Surrogate-model predictions

Compound; Theory; Remark; Work of separation [J m⁻²]
cubic Bi2Sn2O7(110) with an orthorhombic Cu2SnTe3(010) overlayer; ML-r²SCAN+rVV10; this method failed a lab check: work of separation; 0.3
cubic ScAuSn(100) with a cubic YNiSb(110) overlayer; ML-r²SCAN+rVV10; -; 1.9
Pnma CoB(001) on Pnma Ni2Si(001); ML-r²SCAN+rVV10; -; 4.6
cubic LiBr(100) with a TiO2(112) (I4_1/amd) overlayer; ML-r²SCAN+rVV10; -; 0.7
tetragonal Zr2Si(101) with a tetragonal Nb3B2(111) overlayer; ML-r²SCAN+rVV10; -; 4
Sn-ended Zr2SnC(0001) (211 MAX structure) covered by Pt(001); ML-r²SCAN+rVV10; this method has passed no lab check, and failed one on pairs that react; 4.2
cubic HoTl(110) with a tetragonal Gd2BiO2(101) overlayer; ML-r²SCAN+rVV10; -; 1.6
hexagonal Na3As(0001) with a cubic ThN(100) overlayer; ML-r²SCAN+rVV10; this method failed a lab check: work of separation; 0.6
Fm-3m YSb(100) on P63/mmc Ti3SiC2(10-12); ML-r²SCAN+rVV10; -; 1.6
tetragonal TiAl(110) with a hexagonal TiB2(0001) overlayer; ML-r²SCAN+rVV10; -; 5
tetragonal Ca4Bi2O(001) with a trigonal GeO2(10-11) overlayer; ML-r²SCAN+rVV10; -; 1.6
tetragonal MnPt(101) with a cubic Pt(100) overlayer; ML-r²SCAN+rVV10; -; 4.4
cubic Pd3Sn(100) with a W(110) (Im-3m) overlayer; ML-r²SCAN+rVV10; -; 4.7
R-3m Bi3Se4(0001) on Pnma Co2Si(101); ML-r²SCAN+rVV10; -; 2.1
monoclinic Ga2Se3(010) with a rhombohedral As(0001) overlayer; ML-r²SCAN+rVV10; this method failed a lab check: work of separation; 0.3
trigonal TiSe2(0001) with a hexagonal Pt2Si3(0001) overlayer; ML-r²SCAN+rVV10; -; 0.7
Fm-3m Ir(100) on Fm-3m MnSe(100); ML-r²SCAN+rVV10; this method failed a lab check: work of separation; 2.4
hexagonal ZrTe(10-10) with a tetragonal Mo2B(001) overlayer; ML-r²SCAN+rVV10; -; 2.3
P-6m2 NbN(10-10) on Pm-3m LaPd3(110); ML-r²SCAN+rVV10; -; 2.3
cubic Ni3Ge(100) with a hexagonal CoSn(20-21) overlayer; ML-r²SCAN+rVV10; -; 4.1
R-3m MoB2(10-11) on Fm-3m VN(100); ML-r²SCAN+rVV10; -; 2.8
hexagonal AlTi4N3(0001) with a hexagonal NbB2(10-11) overlayer; ML-r²SCAN+rVV10; -; 4.7
YVO4(100) (zircon structure) covered by NiAl(110); ML-r²SCAN+rVV10; this method failed a lab check: a work of adhesion's change between two substrates; 0.7
Fd-3m LuIr2(100) on P63mc InN(10-10); ML-r²SCAN+rVV10; this method failed a lab check: work of separation; 2.7
Cmc21 Rb2Se3(010) on I41/a SrMoO4(001); ML-r²SCAN+rVV10; -; 0.5
orthorhombic LaLuO3(100) with a cubic RuAl(110) overlayer; ML-r²SCAN+rVV10; this method failed a lab check: work of separation; 1.7
W2C(111) (ζ-Fe2N structure) covered by Cd(0001); ML-r²SCAN+rVV10; this method has passed no lab check, and failed one on pairs that react; 2.2
rhombohedral Ga2O3(0001) with a rhombohedral As(0001) overlayer; ML-r²SCAN+rVV10; this method failed a lab check: work of separation; 0.4
cubic InSb(110) with a cubic CsPbCl3(110) overlayer; ML-r²SCAN+rVV10; -; 0.3
tetragonal Sr4As2O(101) with a cubic PrCd(100) overlayer; ML-r²SCAN+rVV10; this method failed a lab check: work of separation; 1.1
Fm-3m CoSi2(111) on Fm-3m SrCl2(111); ML-r²SCAN+rVV10; this method failed a lab check: work of separation; 0.3
cubic ScPt(111) with a cubic NbO(100) overlayer; ML-r²SCAN+rVV10; -; 3.1